Surrogate-model predictions

Formula, Method, Remark, Work of separation (WoS) [J/m²]
Fm-3m Ni(110) on I41/amd CaCrO4(101), estimated r2SCAN+rVV10, this method failed a lab check: work of separation, 1.6